Surrogate-model predictions

| Compound | Space group | System | Functional | Remark | Result |
|---|---|---|---|---|---|
| monoclinic ZrO2 | P21/c | single Co interstitial and an empty O lattice site on neighbouring sites | estimated HSE06 | - | association energy for v_O(-1) + Co_i(-1) → v_O–Co_i(-2) 1.12 eV |
| α-Al2O3 | - | carbon at an oxygen site paired with a fluorine atom at an interstitial site | ML-estimated HSE06 | - | binding energy (positive if they attract) (Fermi level at the valence band's top) 1.79 eV |
| baddeleyite-type HfO2 | - | I_O-V_Hf complex | ML-HSE06 | - | pair binding energy for a Fermi level at mid-gap 3.76 eV |
| 4H-SiC | P63mc | O on the C sublattice directly beside Sn on the C sublattice | ML-HSE06 | - | fixed-charge binding energy for O_C(+2) + Sn_C(0) → O_C–Sn_C(+2) 0.62 eV |
| silicon | - | arsenic substituting for silicon paired with a fluorine atom occupying a silicon site | ML-predicted HSE06 | shallow levels aren't counted | +1/0 ionization level above the VBM 0.46 eV |
| wurtzite AlN | - | As on N's site next to Mn on Al's site | surrogate HSE06 | - | binding energy in the neutral charge state 1.03 eV |
| wurtzite GaN | - | first-neighbour pair formed by a single Hf atom replacing Ga and B on the Ga sublattice | estimated HSE06 | - | binding energy (positive if they attract) (B_Ga(0) + Hf_Ga(+1) → B_Ga–Hf_Ga(+1)) 0.16 eV |
| sinoite (Si2N2O) | - | Cu on Si's site next to a vacancy of Si | ML-estimated HSE06 | shallow levels aren't counted | energy of the -4/-5 transition above the valence band top 4.43 eV |
| beta-Ga2O3 | C2/m | boron atom occupying a gallium site paired with magnesium replacing a gallium atom | estimated HSE06 | - | binding energy (positive if they attract) (B_Ga(+1) + Mg_Ga(0) → B_Ga–Mg_Ga(+1)) 0.58 eV |
| alpha-quartz GeO2 | P3121 | complex of Ga on the Ge sublattice and Cu on the Ge sublattice at nearest-neighbour separation | surrogate HSE06 | - | binding energy for E_F pinned at the conduction band's bottom -1.88 eV |
| zinc-blende InP | F-43m | Ba on the In sublattice and Li at an interstitial site on neighbouring sites | ML-predicted HSE06 | - | fixed-charge binding energy for Ba_In(-1) + Li_i(+1) → Ba_In–Li_i(0) 0.49 eV |
| HfZrO4 | Pc | Cd substituting for Hf next to a Ge atom occupying a Zr site, an ordered alloy | ML-predicted HSE06 | shallow levels aren't counted | transition level above valence band (-2/-4) 4.47 eV |
| anatase (TiO2) | - | Mo_Ti-Si_Ti complex | estimated HSE06 | - | binding energy associated with Mo_Ti(0) + Si_Ti(0) → Mo_Ti–Si_Ti(0) 0.02 eV |
| ZnO | - | As on the O site paired with a O vacancy with charge +1, wurtzite | estimated r2SCAN | - | migration enthalpy 2 eV |